ML-r2SCAN gives InNi2Sc5 in I4/mcm, tetragonal a smallest principal Drude plasma energy ħω_p of 1.9 eV. ML-r2SCAN predicts that Au16In12La3Sr9 in P4/mmm, tetragonal has a smallest principal Drude plasma energy ħω_p of 2.7 eV. ML-r2SCAN predicts that PdIn10Ti2Ta15 in Pma2, orthorhombic has a smallest principal Drude plasma energy ħω_p of 1.4 eV. ML-r2SCAN gives TiGe in P63/mmc a smallest principal Drude plasma energy ħω_p of 2.2 eV. ML-r2SCAN gives W6ZnHf4N6 in Cm, monoclinic a smallest principal Drude plasma energy ħω_p of 1.8 eV. ML-r2SCAN gives Mg2YSi in Cmcm, orthorhombic a smallest principal Drude plasma energy ħω_p of 2.4 eV. ML-r2SCAN predicts that ScSnRh in Pnma has a smallest principal Drude plasma energy ħω_p of 2.8 eV. ML-r2SCAN predicts that Rh3NiRu4 in I4/mmm has a smallest principal Drude plasma energy ħω_p of 5.6 eV.